Estimates for ideal, clean interfaces

## I4/mmm In(110) on F-43m CuCl(100)
surrogate r2SCAN+rVV10 results
remark: this method failed a lab check: work of separation
work of separation: 0.73 J/m²

## Cc Ga₂Se₃(010)/Fm3̄m RbCl(100) interface
surrogate r2SCAN+rVV10 results
work of separation: 0.27 J/m²

## R-3c Ga2O3(01-12) on R-3 MnTiO3(01-12)
surrogate r2SCAN+rVV10 results
work of separation: 3.01 J/m²

## I4₁md NbP(001)/Fm3̄m NdSe(100) interface
surrogate r2SCAN+rVV10 results
work of separation: 2.3 J/m²

## P2₁/m Pt₆Si₅(001)/Fm3̄m NdSe(100) interface
surrogate r2SCAN+rVV10 results
work of separation: 2.09 J/m²

## Pm3̄m Pd₃Sn(100)/P6₃/m LaBr₃(101̄0) interface
surrogate r2SCAN+rVV10 results
remark: this method failed a lab check: work of separation
work of separation: 0.69 J/m²

## R32 Ni₃Se₂(011̄2)/I4̄2d ZnSnAs₂(101) interface
surrogate r2SCAN+rVV10 results
remark: this method failed a lab check: work of separation
work of separation: 0.71 J/m²

## Im3̄m Cr(110)/Fm3̄m ZrB₁₂(110) interface
surrogate r2SCAN+rVV10 results
work of separation: 5.25 J/m²

## Pm-3n V3Sb(110) on Fm-3m LaH2(111)
surrogate r2SCAN+rVV10 results
work of separation: 2.42 J/m²

## R-3m NiBr2(0001) on 6H SiC(0001)A
surrogate r2SCAN+rVV10 results
work of separation: 0.55 J/m²

## Fm3̄m Al(100)/P2₁/m ZrSe₃(001) interface
surrogate r2SCAN+rVV10 results
remark: this method failed a lab check: work of separation
work of separation: 0.68 J/m²

## Fm-3m LuS(100) on P63/mmc WS2(0001)
surrogate r2SCAN+rVV10 results
remark: this method failed a lab check: work of separation
work of separation: 0.89 J/m²